1. orthorhombic Bi1 Cu1 Li1 Sc1 (Amm2, orthorhombic): ML-r2SCAN DOS(E_F) 0.247 per eV per atom
2. cubic Sb4 Se8 Sn1 (F-43m, cubic), at 300 kelvin: ML-r2SCAN four-phonon percentage of the total scattering rate of heat-carrying phonons 10.0
3. hexagonal Ag2 In4 Mg1 Se4 Te4 (P6_3mc, hexagonal): ML-r2SCAN+rVV10 and r2SCAN hole polaron stabilization energy 18.6 meV
4. triclinic K2 Nd3 Rb1 S6 (P-1, triclinic): ML-r2SCAN+rVV10 stiffness coefficient c44 24.0 GPa
5. tetragonal B2 S2 Se1 (I4_1md, tetragonal): ML-r2SCAN Debye temperature Θ_D based on the mean phonon frequency ⟨ω⟩ 783 K
6. As2AlCrO6 (P63): ML-r2SCAN+U theoretical density 4.21 g/cm³
7. SeIn5 (Cmmm): ML-r2SCAN ρλ along the most favorable axis 13.2 ×10⁻¹⁶ Ω m²
8. tetragonal Au4 Mg10 Mn1 Tc1 Zn4 (I4mm, tetragonal): ML-r2SCAN total solar absorptance of an opaque surface 27.4 %
9. cubic ordered Sr1.5Ca1.5MnNbAs4 (F-43m, cubic): ML-r2SCAN B/G ratio 2.74
10. monoclinic Ba5 Ga1 S9 Se3 Te5 Y1 (P2_1/c, monoclinic): ML-HSE06 electronic polarizability 85 Å³ per formula unit
11. CoRhIn (P-3m1): ML-r2SCAN maximum magnetic moment on an individual atom 2.08 Bohr magnetons
12. monoclinic Ga2 Na3 S1 Te8 V1 (P2, monoclinic), at 300 kelvin: ML-r2SCAN lattice thermal diffusivity α_L 0.361 mm²/s
13. tetragonal Au1 Ba1 Cu5 Si2 (P4/mmm, tetragonal): ML-r2SCAN B/G ratio 2.62
14. Ba2SnS4 (Fd-3m): ML-r2SCAN+rVV10 estimated band gap in the presence of spin-orbit coupling 1.49 eV
15. orthorhombic Ag3 Cu4 Ga4 (Immm, orthorhombic): ML-r2SCAN Ranganathan–Ostoja-Starzewski anisotropy index 1.24
16. tetragonal Ca1 Ga4 Y1 (I-4m2, tetragonal): ML-r2SCAN ε_2^inter(0.5 eV) 29.5
17. amorphous B47La23Hf17Ge13 oxide: ML-r2SCAN with HSE06's shift (remark: a learned potential made the glass; this method failed a lab check) optical constant n at 633 nm 1.806
18. ScPtCo4 (F-43m): ML-r2SCAN Q_LSP (−ε′/ε″) at 633 nm 0.32
19. triclinic C30H18F4 (P-1, triclinic): ML-HSE06 estimated band gap in the presence of spin-orbit coupling 2.70 eV
20. Cu2CdGeTe4(103) on a Ga2Se3(010) substrate, coincidence cell 2: ML-r2SCAN+rVV10 minimum atom–atom distance between film and substrate 2.38 Å
21. monoclinic Ba3 Ir1 O6 Sr1 (C2, monoclinic): ML-r2SCAN phonon free energy F_ph(600 K) -111 meV atom⁻¹
22. tetragonal Co1 Ir1 Mg2 (P4/mmm, tetragonal): ML-r2SCAN lowest-energy plasmon 15.7 eV
23. LiTeF5 (Cc): ML-r2SCAN shifted to the HSE06 gap direct-transition absorption coefficient α(589 nm) 0.0 per μm
24. Ca3BeAl4O10 (Pca21): ML-r2SCAN largest thin-film piezoelectric coefficient e_31,f 0.162 C m⁻²